{"formula": "Rh4PtCo3Ba8", "sg": "R-3m, rhombohedral", "xc": "ML-r2SCAN+rVV10", "cohesive energy with spin-orbit coupling [eV/atom]": 3.93}
{"formula": "Au5La6Sb", "sg": "Immm, orthorhombic", "xc": "ML-r2SCAN", "cohesive energy with spin-orbit coupling [eV/atom]": 4.56}
{"formula": "AlICl", "sg": "C2/m, monoclinic", "xc": "ML-r2SCAN+rVV10", "cohesive energy with spin-orbit coupling [eV/atom]": 3.15}
{"formula": "PtRhNiTi", "sg": "I-4m2, tetragonal", "xc": "ML-r2SCAN", "cohesive energy with spin-orbit coupling [eV/atom]": 5.61}
{"formula": "SrRa3Sb2O9", "sg": "P-1, triclinic", "xc": "ML-r2SCAN", "cohesive energy with spin-orbit coupling [eV/atom]": 4.92}
{"formula": "Ta2Sc2RaO", "sg": "P4/mmm, tetragonal", "xc": "ML-r2SCAN+rVV10", "cohesive energy with spin-orbit coupling [eV/atom]": 5.64}
{"formula": "Sn3Rh4Sb", "sg": "Pm, monoclinic", "xc": "ML-r2SCAN", "cohesive energy with spin-orbit coupling [eV/atom]": 4.60}
{"formula": "Ir2RhSi4", "sg": "C2/m, monoclinic", "xc": "ML-r2SCAN", "cohesive energy with spin-orbit coupling [eV/atom]": 5.84}
{"formula": "Hg14Ni3Cu3", "sg": "P-3c1, trigonal", "xc": "ML-r2SCAN", "cohesive energy with spin-orbit coupling [eV/atom]": 1.73}
{"formula": "GaIr2MgSr2", "sg": "Ibam, orthorhombic", "xc": "ML-r2SCAN", "cohesive energy with spin-orbit coupling [eV/atom]": 3.87}
{"formula": "PtTl3BaF12", "sg": "Cc, monoclinic", "xc": "ML-r2SCAN", "cohesive energy with spin-orbit coupling [eV/atom]": 3.53}
{"formula": "IrMn12Mg8Tm", "sg": "P-62m, hexagonal", "xc": "ML-r2SCAN", "cohesive energy with spin-orbit coupling [eV/atom]": 2.93}
{"formula": "BiV2Li3Te2O12", "sg": "Pc, monoclinic", "xc": "ML-r2SCAN", "cohesive energy with spin-orbit coupling [eV/atom]": 4.62}
{"formula": "PbAs2F12", "sg": "P-1, triclinic", "xc": "ML-r2SCAN+rVV10", "cohesive energy with spin-orbit coupling [eV/atom]": 3.67}
{"formula": "RuMoSi", "sg": "Pnma, orthorhombic", "xc": "ML-r2SCAN", "cohesive energy with spin-orbit coupling [eV/atom]": 5.87}
{"formula": "Zr5Ge", "sg": "Cmmm", "xc": "ML-r2SCAN", "cohesive energy with spin-orbit coupling [eV/atom]": 5.55}
{"formula": "Pb3CdSr10Cl4F24", "sg": "P3m1, trigonal", "xc": "ML-r2SCAN+rVV10", "cohesive energy with spin-orbit coupling [eV/atom]": 4.88}
{"formula": "AgPtPd", "sg": "P3m1, trigonal", "xc": "ML-r2SCAN", "cohesive energy with spin-orbit coupling [eV/atom]": 4.11}
{"formula": "InRhCoMn", "sg": "F-43m, cubic", "xc": "ML-r2SCAN", "cohesive energy with spin-orbit coupling [eV/atom]": 4.08}
{"formula": "Mn2PbLa4S", "sg": "I-4m2, tetragonal", "xc": "ML-r2SCAN+rVV10", "cohesive energy with spin-orbit coupling [eV/atom]": 4.39}
{"formula": "YRaF5", "sg": "C2/c, monoclinic", "xc": "ML-r2SCAN", "cohesive energy with spin-orbit coupling [eV/atom]": 5.66}
{"formula": "YNi4La", "sg": "F-43m", "xc": "ML-r2SCAN", "cohesive energy with spin-orbit coupling [eV/atom]": 4.68}
{"formula": "La5Ti2Ga20Fe3", "sg": "P4/mmm", "xc": "ML-r2SCAN", "cohesive energy with spin-orbit coupling [eV/atom]": 3.76}
{"formula": "Nb2Ir2InSb", "sg": "I-42d", "xc": "ML-r2SCAN", "cohesive energy with spin-orbit coupling [eV/atom]": 5.67}
{"formula": "Ag3Co3MnSb", "sg": "Imm2, orthorhombic", "xc": "ML-r2SCAN", "cohesive energy with spin-orbit coupling [eV/atom]": 3.45}
{"formula": "SrSbTe2F", "sg": "P4/nmm, tetragonal", "xc": "ML-r2SCAN+rVV10", "cohesive energy with spin-orbit coupling [eV/atom]": 3.78}
{"formula": "BiPd2BaAs", "sg": "P2_1/m, monoclinic", "xc": "ML-r2SCAN", "cohesive energy with spin-orbit coupling [eV/atom]": 3.73}
{"formula": "CrLa6O12", "sg": "P2_1, monoclinic", "xc": "ML-r2SCAN", "cohesive energy with spin-orbit coupling [eV/atom]": 6.46}
{"formula": "MgAgW2O8", "sg": "P-1", "xc": "ML-r2SCAN", "cohesive energy with spin-orbit coupling [eV/atom]": 5.62}
{"formula": "Ga2Ca2BaGe2", "sg": "Immm, orthorhombic", "xc": "ML-r2SCAN", "cohesive energy with spin-orbit coupling [eV/atom]": 3.47}
{"formula": "Ta6CrGa2", "sg": "P-62m", "xc": "ML-r2SCAN", "cohesive energy with spin-orbit coupling [eV/atom]": 6.12}
{"formula": "In2Re3", "sg": "I4/mmm", "xc": "ML-r2SCAN", "cohesive energy with spin-orbit coupling [eV/atom]": 5.11}